Mg₄Al₃Ga₄Pt [No. 99] was studied in ML-r2SCAN, where its interband ε2 (0.75 eV) equals 54.
CoPd₈Se₈ [No. 81] was studied in ML-r2SCAN+rVV10, where its interband ε2 (0.75 eV) equals 20.2.
Cu₂HgGe₆Sb [No. 36] was studied in ML-r2SCAN+rVV10, where its interband ε2 (0.75 eV) equals 19.2.
La₂Mg₄RhAl [No. 38] was studied in ML-r2SCAN, where its interband ε2 (0.75 eV) equals 39.7.
Within ML-r2SCAN, Zn3Ir4Pd2Pt [Amm2] is found to have an interband ε2 (0.75 eV) of 79.
Within ML-r2SCAN, SrPdAu2 [R-3m] is found to have an interband ε2 (0.75 eV) of 36.7.
W₂RhAg [No. 15] was studied in ML-r2SCAN, where its interband ε2 (0.75 eV) equals 48.5.
Nb₂P [No. 129] was studied in ML-r2SCAN, where its interband ε2 (0.75 eV) equals 56.